Estimated by a model fitted to DFT

## P42/mnm TaO2(110) on R-3 Mo3Te4(10-11)
ML-predicted r2SCAN+rVV10 results
work of separation per unit area: 1.11 J/m²

## Im-3m V(100) on I4/mcm CuAl2(101)
ML-predicted r2SCAN+rVV10 results
work of separation per unit area: 3.62 J/m²

## P3̄m1 Zr₅Te₆ (101̄1) on top of Fm3̄m Ag (110)
ML-predicted r2SCAN+rVV10 results
work of separation per unit area: 1.04 J/m²

## R3̄c Fe₂O₃ (101̄1) on top of R3̄m BaGeF₆ (011̄2)
ML-predicted r2SCAN+rVV10 results
work of separation per unit area: 0.61 J/m²

## P6₄22 TaSi₂ (0001) on top of Cmc2₁ Si₂N₂O (100)
ML-predicted r2SCAN+rVV10 results
remark: this method failed a lab check: work of separation
work of separation per unit area: 2.7 J/m²

## Pm3̄m FeNi₃ (111) on top of P3̄m1 Er₂O₂Se (0001)
ML-predicted r2SCAN+rVV10 results
remark: this method failed a lab check: work of separation
work of separation per unit area: 1.63 J/m²

## Pnma ZrGe(001) on P63/mcm Zr5Si3(0001)
ML-predicted r2SCAN+rVV10 results
work of separation per unit area: 3.18 J/m²

## Ca (111)/Si-terminated caesium chloride-type RuSi (111) stack
ML-predicted r2SCAN+rVV10 results
remark: this method has passed no lab check, and failed one on pairs that react
interface separation energy: 2.79 J/m²

## Pm3̄m NbIr₃ (100) on top of I4/mmm Ba₃In₂O₆ (001)
ML-predicted r2SCAN+rVV10 results
remark: this method failed a lab check: work of separation
work of separation per unit area: 2.06 J/m²

## I4₁md TaP (103) on top of Cmcm Nb₂B₃ (010)
ML-predicted r2SCAN+rVV10 results
work of separation per unit area: 4.27 J/m²

## Im3̄m Mo (110) on top of P6̄m2 InSe (0001)
ML-predicted r2SCAN+rVV10 results
remark: this method failed a lab check: work of separation
work of separation per unit area: 1.75 J/m²

## Im3̄m W (100) on top of Pm3̄m LaSn₃ (100)
ML-predicted r2SCAN+rVV10 results
work of separation per unit area: 3.21 J/m²

## Pbcn FeAl₃Si₂ (100) on top of Fm3̄m SrS (100)
ML-predicted r2SCAN+rVV10 results
remark: this method failed a lab check: work of separation
work of separation per unit area: 0.64 J/m²

## Cmcm SnSe (010) on top of Fm3̄m PbSe (100)
ML-predicted r2SCAN+rVV10 results
work of separation per unit area: 0.44 J/m²

## P6₃/mmc Dy (0001) on top of I4/mcm Mo₅Ge₃ (110)
ML-predicted r2SCAN+rVV10 results
work of separation per unit area: 3.45 J/m²

## P3̄m1 TiS₂ (0001) on top of F4̄3m BeTe (110)
ML-predicted r2SCAN+rVV10 results
work of separation per unit area: 0.23 J/m²

## Im3̄m Cs (100) on top of Fm3̄m Cu (100)
ML-predicted r2SCAN+rVV10 results
work of separation per unit area: 1.03 J/m²

## Pm3̄m PrB₆ (111) on top of P3̄m1 PtSe₂ (0001)
ML-predicted r2SCAN+rVV10 results
work of separation per unit area: 0.62 J/m²

## Hf (0001)/ruthenium diboride-type RuB₂ (110) stack
ML-predicted r2SCAN+rVV10 results
remark: this method has passed no lab check, and failed one on pairs that react
interface separation energy: 5.38 J/m²

## Pm3̄n V₃Si (110) on top of Pn3̄m Ag₂O (110)
ML-predicted r2SCAN+rVV10 results
remark: this method failed a lab check: work of separation
work of separation per unit area: 5.02 J/m²

## R3̄m NaInS₂ (101̄4) on top of C2/c Bi₂Se₃O₁₀ (100)
ML-predicted r2SCAN+rVV10 results
work of separation per unit area: 0.38 J/m²

## Pm3̄m ZrRu (100) on top of Fm3̄m Na₂Se (111)
ML-predicted r2SCAN+rVV10 results
remark: this method failed a lab check: work of separation
work of separation per unit area: 1.02 J/m²

## Ga(010) on YOF(0001) (rhombohedral oxyfluoride structure)
ML-predicted r2SCAN+rVV10 results
remark: this method failed a lab check: a work of adhesion's change between two substrates
interface separation energy: 0.28 J/m²

## Pm3̄m TmAu (110) on top of P6₃/mmc Os (101̄1)
ML-predicted r2SCAN+rVV10 results
work of separation per unit area: 4.03 J/m²

## Pm3̄m Ba₃SnO (110) on top of R3̄c LaAlO₃ (112̄0)
ML-predicted r2SCAN+rVV10 results
remark: this method failed a lab check: work of separation
work of separation per unit area: 0.87 J/m²

## Fm3̄m Pt (110) on top of F4̄3m InP (110)
ML-predicted r2SCAN+rVV10 results
remark: this method failed a lab check: work of separation
work of separation per unit area: 3.25 J/m²

## Cmmm Nb5B6(010) on P63/mmc Hf2S(10-12)
ML-predicted r2SCAN+rVV10 results
work of separation per unit area: 4.66 J/m²

## Pnma HfSi (001) on top of Im3̄m W (111)
ML-predicted r2SCAN+rVV10 results
work of separation per unit area: 3.88 J/m²

## C2/c LaNbO4(110) on P43212 ZnP2(001)
ML-predicted r2SCAN+rVV10 results
work of separation per unit area: 0.69 J/m²

## Pnma SrTa₂O₆ (100) on top of Cmc2₁ ZrGeTe₄ (010)
ML-predicted r2SCAN+rVV10 results
work of separation per unit area: 0.34 J/m²

## P3̄m1 CaMg₂N₂ (0001) on top of P6₃/mmc Sc₂O₂S (0001)
ML-predicted r2SCAN+rVV10 results
work of separation per unit area: 1.72 J/m²

## Pm3̄m NbIr₃ (111) on top of P4₂/mnm CoF₂ (101)
ML-predicted r2SCAN+rVV10 results
remark: this method failed a lab check: work of separation
work of separation per unit area: 1.61 J/m²